# Output of a DFT surrogate for materials that may not exist (not simulated directly)

Within ML-r2SCAN+rVV10 with HSE06 band edges, the Ge vacancy in rhombohedral Ge2TeS6 in No. 146 (at the allowed chemical potentials that minimize its formation energy) (remark: further charges may be stable) is found to have an E_form at the VBM (q = +1) of 0.9 eV.